Q: What does ML-hybrid DFT (HSE06) give for Fr2 Nb1 Ni1 S4 (Fddd)?
A: The predicted energy band gap is 2.33 eV.

Q: What does ML-hybrid DFT (HSE06) give for Al2 N4 W1 (I-4)?
A: The predicted energy band gap is 3.23 eV.

Q: What does ML-hybrid DFT (HSE06) give for Fe1 H8 Mg2 Sr1 (P-3m1)?
A: The predicted energy band gap is 3.66 eV.

Q: What does ML-hybrid DFT (HSE06) give for Ca2 O4 Ti1 (Pnma)?
A: The predicted energy band gap is 5.90 eV.